At the ML-r2SCAN+rVV10 level, a fcc Cu (111)/orthorhombic ScAlN<sub>2</sub> (110) [wurtzite (10-10)] junction, fit 4 shows an interfacial dipole shift of 1.8 eV.

According to ML-r2SCAN+rVV10, P42/mnm GeO2(110) on Fm-3m KI(110) has an interfacial dipole shift of 1.7 eV.

According to ML-r2SCAN+rVV10, R-3 MgPdF6(01-12) on C2/c Y2SiO5(11-1) has an interfacial dipole shift of 1.5 eV.

At the ML-r2SCAN+rVV10 level, a δ-TaNi<sub>3</sub> (010)/cubic La<sub>2</sub>Hf<sub>2</sub>O<sub>7</sub> (110) junction shows an interfacial dipole shift of 1.8 eV.

According to ML-r2SCAN+rVV10, a face-centered cubic Au (110)/hexagonal K<sub>3</sub>As (0001) junction has an interfacial dipole shift of 3.3 eV.

According to ML-r2SCAN+rVV10, Pa-3 SrN2O6(110) on Ia-3 Dy2O3(110) has an interfacial dipole shift of 1.1 eV.

According to ML-r2SCAN+rVV10, a MAX-phase Ti<sub>2</sub>GaN (10-10)/hexagonal AlN (10-10) junction has an interfacial dipole shift of 0.2 eV.

According to ML-r2SCAN+rVV10, P63/mmc GaSe(0001) on P21/c TaON(111) has an interfacial dipole shift of -0.3 eV.

At the ML-r2SCAN+rVV10 level, Cmc21 Bi2SiO5(110) on Pnnm RuP2(101) shows an interfacial dipole shift of -1.8 eV.

According to ML-r2SCAN+rVV10, a cubic BeS (110)/monoclinic HfO<sub>2</sub> (10-1) junction has an interfacial dipole shift of 1.4 eV.

According to ML-r2SCAN+rVV10, a cubic Si (111)/orthorhombic InS (010) junction has an interfacial dipole shift of -1.1 eV.

According to ML-r2SCAN+rVV10, P42/mmc PtS(101) on P63/m Si3N4(10-10) has an interfacial dipole shift of -0.7 eV.